- Pr2AlV2BO11 (I41/a), (001) surface, from the bulk band edges: ML-r2SCAN meta-GGA (remark: 4f levels left out) ionization potential (IP) 7.53 eV
- BaGdAgSe3 (Cmcm), (131) surface, from the bulk band edges: ML-r²SCAN+rVV10 ionization potential (IP) 4.59 eV
- Pb2As3O6Cl(001) surface (No. 62), from the bulk band edges: ML-HSE06 hybrid DFT ionization potential (IP) 6.51 eV
- HfGeO4 (hafnium germanate) (No. 4), (011)-oriented surface, from the bulk band edges: ML-HSE06 hybrid DFT ionization potential (IP) 8.13 eV
- IrSi3P3(110) surface (No. 4), from the bulk band edges: ML-r2SCAN meta-GGA ionization potential (IP) 5.63 eV
- LaBAl2O6(130) surface (No. 44), from the bulk band edges: ML-HSE06 hybrid DFT ionization potential (IP) 7.76 eV
- Lu3TaO7(010) surface (No. 2), from the bulk band edges: ML-HSE06 hybrid DFT ionization potential (IP) 6.98 eV
- BaV3O8(001) surface (No. 11), from the bulk band edges: ML-r²SCAN+U ionization potential (IP) 6.10 eV
- FeRhF6 (R-3), (10-14) surface, from the bulk band edges: ML-HSE06 hybrid DFT ionization potential (IP) 9.55 eV
- Lu4V3B2As3O24(10-11) surface (No. 176), from the bulk band edges: ML-HSE06 hybrid DFT ionization potential (IP) 8.61 eV
- EuFeF4 (Cmc21), (010) surface, from the bulk band edges: ML-HSE06 hybrid DFT ionization potential (IP) 4.43 eV
- B2CS(110) surface (No. 26), from the bulk band edges: ML-r²SCAN+rVV10 ionization potential (IP) 5.16 eV
- CuZn2InS4(110) surface (No. 121), from the bulk band edges: ML-HSE06 hybrid DFT ionization potential (IP) 6.10 eV
- BaZr4(PO4)6(0001) surface (No. 148), from the bulk band edges: ML-HSE06 hybrid DFT ionization potential (IP) 9.01 eV
- SrMgGe(101) surface (No. 62), from the bulk band edges: ML-r2SCAN meta-GGA ionization potential (IP) 2.45 eV
- SnTa2O6(100) surface (No. 5), from the bulk band edges: ML-HSE06 hybrid DFT ionization potential (IP) 5.71 eV
- BaBiBS4(10-1) surface (No. 11), from the bulk band edges: ML-HSE06 hybrid DFT ionization potential (IP) 5.35 eV
- Np2O5 (neptunium pentoxide) (No. 15), (100)-oriented surface, from the bulk band edges: ML-r2SCAN meta-GGA ionization potential (IP) 6.00 eV
- Hf7Mg2TiO18(011) surface (No. 59), from the bulk band edges: ML-HSE06 hybrid DFT ionization potential (IP) 7.69 eV
- RaAlH5(312) surface (No. 63), from the bulk band edges: ML-r2SCAN meta-GGA ionization potential (IP) 5.22 eV
- Hf2GaGe4N9(101) surface (No. 7), from the bulk band edges: ML-HSE06 hybrid DFT ionization potential (IP) 6.50 eV
- Ca8Al8SiGe7Te4 (C2/m), (010) surface, from the bulk band edges: ML-r2SCAN meta-GGA ionization potential (IP) 3.91 eV
- Bi3AsTe3(001) surface (No. 11), from the bulk band edges: ML-HSE06 hybrid DFT ionization potential (IP) 4.97 eV
- MgNb2O6 (magnesium niobate) (No. 136), (101)-oriented surface, from the bulk band edges: ML-r2SCAN meta-GGA ionization potential (IP) 7.22 eV